amorphous Co41Fe44Mo9Nb6; ML-r²SCAN (remark: a learned potential made the glass); formation energy per atom (E_form): 0.14 eV per atom
Y10CuTe5Se2 (#10); ML-HSEsol; predicted bandgap energy: 0.00 eV
lanthanum gadolinium gallium oxide (LaGd7Ga8O24) (#8), (120) surface; ML-r²SCAN; E_surf: 1.39 J/m²
amorphous As17Sn15Te68; ML-r2SCAN+rVV10 (remark: a learned potential made the glass); elastic modulus: 21.6 GPa
P63/mmc Ti(0001) on R-3m SnSb2Te4(0001); ML-r2SCAN+rVV10 with HSE06 band edges (remark: this method failed a lab check); Schottky barrier Φ_n: -0.16 eV
Hg0.3125Zn0.3125Cd0.375S0.1875Te0.8125/Al0.5Ga0.5As0.75Sb0.25 on GaSb(001); ML-HSE06 with spin–orbit coupling (remark: this method failed a lab check); conduction band offset of Al0.5Ga0.5As0.75Sb0.25 with respect to Hg0.3125Zn0.3125Cd0.375S0.1875Te0.8125: 0.33 eV
titanium disulfide (#12), (110) surface; ML-RPBE; E_ad of H using RPBE: 0.02 eV
ordered MgSe0.8S0.2 (#166), missing magnesium atom; ML-HSE (remark: further charges may be stable); (0/1−) CTL above the VBM: 0.38 eV
YTe on CdTe(001); ML-r²SCAN; interfacial energy σ: -0.47 J/m²
LaNiIn4 (Cmcm); ML-r²SCAN; formation energy per atom: -0.48 eV per atom
intermetallic EuTbBi (#216), (110) surface; ML-r²SCAN; work function: 2.94 eV
lanthanum gallium zirconium oxide (La3Ga5ZrO14) (#150); ML-r²SCAN; predicted bandgap energy: 4.50 eV